# Output of a DFT surrogate for known or invented materials (not simulated directly)

Formula	Symmetry	System	Theory	Remark	Result
As(0001)/monolayer MoSSe (S side down) contact	-	-	ML-r2SCAN+rVV10 with HSE06 band edges	this method failed a lab check	n-SBH 0.17 eV
glassy 56.7In₂O₃–10Ga₂O₃–18.3MgO–15ZnO (mol%)	-	-	ML-r2SCAN+rVV10	a learned potential made the glass	formation energy -1.88 eV per atom
RhSi₂	No. 225	(110) surface	ML-RPBE	-	E_ads(S) from RPBE -0.96 eV
TiZrCsN₃	No. 3	-	ML-HSE06 hybrid DFT	-	predicted band gap 2.28 eV
PdIr5S8	F-43m	Pd and S on each other's sites, charge: 0	ML-r2SCAN+rVV10	-	total energy change on exchanging the positions of two nearby atoms 2.26 eV
GaIr₂Ti₈	No. 12	-	ML-r2SCAN meta-GGA	-	plasma frequency ωp 1.85 eV
R-3m PtCoO2(01-12) on R-3 ZnSnF6(01-12)	-	-	ML-r2SCAN+rVV10 with HSE06 band edges	this method failed a lab check	n-SBH 0.66 eV
glassy 26.1In₂O₃–23.1Ga₂O₃–32.8SiO₂–17.9ZnO (mol%)	-	-	ML-r2SCAN meta-GGA	a learned potential made the glass	static k value 11.2
Nb₈Si₄Se₇O₂₁	No. 2	-	ML-r2SCAN+rVV10	-	predicted band gap 0.58 eV
C2H6N2S	P-1	(001) surface, from the bulk band edges	ML-HSE06 hybrid DFT	-	ionization energy 5.86 eV
NbTi₂	No. 139	-	ML-r2SCAN meta-GGA	-	incompressibility 120 GPa
Mg₂AsP	No. 19	(001) surface	ML-r2SCAN meta-GGA	-	ionization energy 4.39 eV
Na₂RbPSe₄	No. 121	-	ML-r2SCAN+rVV10	-	formation energy from the elements -0.94 eV per atom
HfBa₂S₄	No. 139	-	ML-r2SCAN and r2SCAN+rVV10	-	low-frequency dielectric constant 29.5
CaCo2O4	Pnma	interstitial H	ML-r2SCAN with HSE06 band edges	further charges may be stable	charge-state transition level (+/0) referenced to the VBM 2.08 eV
La(111) bonded to LaAlO₃(101̄4)	-	-	ML-r2SCAN+rVV10	this method failed a lab check	W_sep 1.61 J m-2